Estimates for ideal, clean interfaces

When Pd<sub>13</sub>Te<sub>3</sub>(100) with an In(110) overlayer is calculated with estimated r2SCAN+rVV10, the W<sub>sep</sub> is 2.94 J m-2.